# Surrogate-model predictions for real and hypothetical materials (not first-principles results)

Task: estimate the ML-r2SCAN+rVV10 result for Ru (0001)/HfSi2 (101) (remark: this method failed a lab check).
Answer: ideal work of separation 4.41 J m⁻²

Task: estimate the ML-r²SCAN result for rhombohedral LiScTe2 [R-3m].
Answer: G-modulus 23.8 GPa

Q: What does ML-r²SCAN give for orthorhombic Sc2Ni3Ge4 [Cmce]?
A: The estimated band gap is 0.00 eV.

Task: estimate the ML-r2SCAN+rVV10 with HSE06 band edges result for Pnma ThS2(001) on Fd-3m Si(110).
Answer: valence band offset of ThS2 with respect to Si -1.00 eV

Task: estimate the ML-r²SCAN result for a tetragonal Pt8CrO4(SO4)7(111) slab [P-4] (from the bulk band edges).
Answer: ionisation energy 6.27 eV

Q: What does ML-r²SCAN give for orthorhombic NiSi3P4 [Pmn21]?
A: The G-modulus is 71 GPa.

Q: What does ML-r2SCAN+U+rVV10 give for orthorhombic Mg4Ta2O9 [Pbcn]?
A: The estimated band gap is 4.92 eV.

Task: estimate the ML-r2SCAN+D3 result for a-S-As (49 at.% As, balance S) (remark: a learned potential made the glass).
Answer: ΔE_form -0.03 eV atom⁻¹

Task: estimate the ML-r2SCAN with HSE06's shift result for a-Si0.79Sr0.21O0.99N0.533 (remark: a learned potential made the glass; this method failed a lab check).
Answer: estimated optical band gap Eg from the Tauc plot 5.23 eV

Q: What does ML-r²SCAN give for La5Si3 on BeTe(001)?
A: The interface energy is -1.10 J m⁻².

Q: What does ML-r²SCAN give for a neutral Ba vacancy in Ba2Pt3Ge5 [P42/nnm] (Ba-rich)?
A: The defect formation energy is 3.48 eV.

Q: What does ML-r2SCAN+rVV10 give for Pna21 CdP2(100) on Pnma SrZnO2(001) (remark: this method failed a lab check)?
A: The ideal work of separation is 0.97 J m⁻².

Q: What does ML-r²SCAN give for a tetragonal KMnO3(110) slab [I4/mcm]?
A: The ionisation energy is 4.98 eV.

Task: estimate the ML-r²SCAN result for monoclinic Ca2Mn3PdRuO6 [C2].
Answer: estimated band gap 0.14 eV

Task: estimate the ML-HSE result for a missing oxygen atom in cubic HfOS [P213] (remark: further charges may be stable).
Answer: (+/0) CTL above the VBM 2.35 eV

Q: What does ML-r²SCAN give for a-ZrO2 with a PbGa metal gate, with 7 interfacial O atoms per nm² (remark: a learned potential made the glass; this method failed a lab check)?
A: The WF_eff is 4.61 eV.

Q: What does ML-r2SCAN+rVV10 give for PbGe2I6 [P-31m]?
A: The hole effective mass mp* is 1.04 m_e.

Q: What does ML-r²SCAN give for a neutral missing nitrogen atom in monoclinic Au5O2N2 [P21] (N-rich chemical potentials)?
A: The defect formation energy is 0.61 eV.

Task: estimate the ML-r2SCAN+D3 result for a-Ge-Se-Si (32 at.% Se and 23 at.% Si, balance Ge) (remark: a learned potential made the glass).
Answer: ΔE_form -0.09 eV atom⁻¹

Q: What does ML-r2SCAN+rVV10 with HSE06 band edges give for an IrSi (010) contact on MoO3 (100) (remark: this method failed a lab check)?
A: The n-type Schottky barrier is 0.24 eV.

Task: estimate the ML-HSE result for ZnTi6O13 [I4/mmm].
Answer: estimated band gap 3.47 eV

Task: estimate the ML-r²SCAN result for orthorhombic Cs2LaAl3C5 [Pbca].
Answer: bulk modulus B 53 GPa

Q: What does ML-r²SCAN give for a trigonal CsScTeSe(01-13) slab [P-3m1] (from the bulk band edges)?
A: The ionisation energy is 3.73 eV.

Q: What does ML-r2SCAN+D3 give for a-Te-Ge-As (41 at.% Ge and 10 at.% As, balance Te) (remark: a learned potential made the glass)?
A: The ΔE_form is 0.07 eV atom⁻¹.